Machine-learning estimates, not calculations

Compound; Functional; Remark; W_sep [J/m^2]
P213 CoSi(100) on I-42m Cu2CdSiTe4(001); surrogate r²SCAN+rVV10; this method failed a lab check: work of separation; 1.5
hexagonal manganese arsenide (10-10)/tetragonal pentamolybdenum trisilicide (101); surrogate r²SCAN+rVV10; -; 2.5
hexagonal cadmium(0001)/cubic vanadium dihydride (111); surrogate r²SCAN+rVV10; -; 1.3
Pnma GeSe(100) on C2/c BiO2(111); surrogate r²SCAN+rVV10; -; 1.3
orthorhombic TaVO5(100)/titanium dioxide (101) [P4_2/mnm]; surrogate r²SCAN+rVV10; -; 0.5
hexagonal ruthenium(10-10)/orthorhombic scandium monogermanide (010); surrogate r²SCAN+rVV10; -; 3.7
fcc platinum(111)/bcc sodium(111); surrogate r²SCAN+rVV10; -; 2.2
F-43m GaSb(110) on P-4m2 CdZnTe2(001) [zincblende (100)]; surrogate r²SCAN+rVV10; -; 0.3